Ba2InTaO6 (Fm-3m), O vacancy, in the growth that favours it most by ML-r2SCAN with HSE06 band edges (remark: further charges may be stable) => E_form at the VBM (q = +2) -4.31 eV
AgBi2S3Cl (P21/m), Tm on Bi's site, in the growth that favours it most by ML-r2SCAN+rVV10 with HSE06 band edges (remark: further charges may be stable) => E_form at the VBM (q = +2) 0.75 eV
Dy3CuGeSe7 (P63), Sm on Cu's site, in the growth that favours it most by ML-r2SCAN with HSE06 band edges (remark: further charges may be stable) => E_form at the VBM (q = +2) 0.14 eV
SbBiO3 (P-31m), O vacancy, in the growth that favours it most by ML-r2SCAN+rVV10 with HSE06 band edges (remark: further charges may be stable) => E_form at the VBM (q = +2) -1.97 eV
Ca2Sr3Si2N6 (C2/c), missing calcium atom (v_Ca), in the growth environment that most promotes this defect by ML-r2SCAN with HSE06 band edges (remark: further charges may be stable) => E_form at the VBM (q = +2) 3.70 eV
HgMnSe2 (Pmn21), antisite selenium on the mercury sublattice (Se_Hg), in the growth environment that most promotes this defect by ML-r2SCAN+rVV10 with HSE06 band edges (remark: further charges may be stable) => E_form at the VBM (q = +2) 0.86 eV
Ag3AsS4 (Pmn21), N on S's site, in the growth that favours it most by ML-r2SCAN with HSE06 band edges (remark: further charges may be stable) => E_form at the VBM (q = +2) 3.70 eV
CuK3P2S7 (P21/c), scandium incorporated on the copper sublattice (Sc_Cu), in the growth environment that most promotes this defect by ML-r2SCAN with HSE06 band edges (remark: further charges may be stable) => E_form at the VBM (q = +2) -0.23 eV
CdLuPS (R3m), S vacancy, in the growth that favours it most by ML-r2SCAN+rVV10 with HSE06 band edges (remark: further charges may be stable) => E_form at the VBM (q = +2) 0.48 eV
ferroelectric orthorhombic zirconia, scandium incorporated on the zirconium sublattice (Sc_Zr), in the growth environment that most promotes this defect by ML-r2SCAN with HSE06 band edges (remark: further charges may be stable) => E_form at the VBM (q = +2) 0.17 eV
ScVO8Se2 (P21/c), nitrogen incorporated on the oxygen sublattice (N_O), in the growth environment that most promotes this defect by ML-r2SCAN with HSE06 band edges (remark: further charges may be stable) => E_form at the VBM (q = +2) 2.78 eV
Hg2BeO3 (Cmc21), interstitial Hg, in the growth that favours it most by ML-r2SCAN+rVV10 with HSE06 band edges (remark: further charges may be stable) => E_form at the VBM (q = +2) -0.10 eV